Estimated by a model fitted to DFT

{"compound": "monoclinic Ga2Se3(010) with an orthorhombic Pd3S(110) overlayer", "method": "surrogate r2SCAN+rVV10", "remark": "this method failed a lab check: work of separation", "work of separation [J m-2]": 1.5}
{"compound": "cubic C(111) with a B2 NdZn(111) overlayer", "method": "surrogate r2SCAN+rVV10", "remark": "this method failed a lab check: work of separation", "work of separation [J m-2]": 3.8}
{"compound": "cubic HfO2(111) with a trigonal Pd3P2S8(0001) overlayer", "method": "surrogate r2SCAN+rVV10", "work of separation [J m-2]": 0.1}
{"compound": "I4/mmm TiAl3(001) on P63/mmc AuSn(10-10)", "method": "surrogate r2SCAN+rVV10", "work of separation [J m-2]": 2.4}
{"compound": "Pnnm InS(010) on F-43m CdTe(111)B", "method": "surrogate r2SCAN+rVV10", "work of separation [J m-2]": 0.4}
{"compound": "orthorhombic Ag3Sn(001) with an orthorhombic ScSi(010) overlayer", "method": "surrogate r2SCAN+rVV10", "work of separation [J m-2]": 1.7}
{"compound": "Pbcn Mo2C(111) on Fd-3m ZnAl2S4(100)", "method": "surrogate r2SCAN+rVV10", "remark": "this method failed a lab check: work of separation", "work of separation [J m-2]": 2.2}
{"compound": "interface between Zr(0001) and N-terminated MoN(11−20) (δ-MoN type)", "method": "surrogate r2SCAN+rVV10", "remark": "this method has passed no lab check, and failed one on pairs that react", "work of separation [J m-2]": 4.4}
{"compound": "orthorhombic CoAsS(010) with an orthorhombic BaI2(100) overlayer", "method": "surrogate r2SCAN+rVV10", "work of separation [J m-2]": 0.6}
{"compound": "orthorhombic SrCO3(001) with a cubic Li2Se(110) overlayer", "method": "surrogate r2SCAN+rVV10", "work of separation [J m-2]": 0.7}
{"compound": "tetragonal CuInS2(110) with a cubic Ca3BiN(110) overlayer", "method": "surrogate r2SCAN+rVV10", "work of separation [J m-2]": 1.1}
{"compound": "hexagonal Ti(10-10) with a cubic PdCu3(100) overlayer", "method": "surrogate r2SCAN+rVV10", "work of separation [J m-2]": 4.2}